Neural-network predictions for known or invented materials (not simulated directly)

Ni2K3SbO6 (space group #193) was studied in ML-r2SCAN+U, where its effective hole mass equals 9.3 m_0.
InB6Te5Rh3S9 (space group P212121) was studied in ML-r2SCAN+rVV10, where its effective hole mass equals 1.63 m_0.
PNH3F5 (space group #14) was studied in ML-r2SCAN+rVV10, where its effective hole mass equals 19.0 m_0.
Within ML-r2SCAN+U, Na2Mg3F8 (space group C2/m) is found to have an effective hole mass of 12.9 m_0.
Tc4Si7 (space group #71) was studied in ML-r2SCAN, where its effective hole mass equals 0.46 m_0.
Within ML-r2SCAN+rVV10, SnAg2ZnTm2S7 (space group #14) is found to have an effective hole mass of 1.10 m_0.
Within ML-r2SCAN+U, NiGdKO3 (space group #63) is found to have an effective hole mass of 4.1 m_0.
Within ML-r2SCAN+rVV10, S16H8F2Cl2O2 (space group #14) is found to have an effective hole mass of 5.2 m_0.
CdIn6Br8 (space group R-3) was studied in ML-r2SCAN+rVV10, where its effective hole mass equals 2.12 m_0.
MgZnSe2 (space group Pmn21) was studied in ML-r2SCAN+rVV10, where its effective hole mass equals 0.95 m_0.
Ba5Sb3F (space group #140) was studied in ML-r2SCAN+rVV10, where its effective hole mass equals 0.54 m_0.
Ge2SnO6 (space group #62) was studied in ML-r2SCAN+rVV10, averaged at 300 K, where its ⟨mh*⟩ equals 3.3 m_0.
Within ML-r2SCAN+rVV10, BaCaGa4N4 (space group Pnma) is found to have an effective hole mass of 0.90 m_0.
AlSr3O3Cl3 (space group #62) was studied in ML-r2SCAN, where its effective hole mass equals 8.1 m_0.
Within ML-r2SCAN, VHfF6 (space group #148) is found to have an effective hole mass of 22.7 m_0.
Within ML-r2SCAN, CoCa4Sr2P5 (space group #82) is found to have an effective hole mass of 1.84 m_0.
Within ML-r2SCAN+rVV10, CsRb5O2Cl2 (space group #38) is found to have an effective hole mass of 1.92 m_0.
TiBa2SiP4 (space group #122) was studied in ML-r2SCAN+rVV10, where its effective hole mass equals 0.80 m_0.
Within ML-r2SCAN, InTlF4 (space group #57) is found to have an effective hole mass of 2.69 m_0.
BaKSeBr (space group #160) was studied in ML-r2SCAN+rVV10, where its effective hole mass equals 2.68 m_0.
LiH7C5N7O10 (space group #15) was studied in ML-r2SCAN+rVV10, where its effective hole mass equals 11.1 m_0.
Cs2Rb2CuPdBr6 (space group Pnma) was studied in ML-r2SCAN+rVV10, where its effective hole mass equals 5.1 m_0.
Pb3Bi4SrO5F10 (space group #62) was studied in ML-r2SCAN, where its effective hole mass equals 4.0 m_0.
AgGaCl2F2 (space group Cmcm) was studied in ML-r2SCAN, where its effective hole mass equals 3.6 m_0.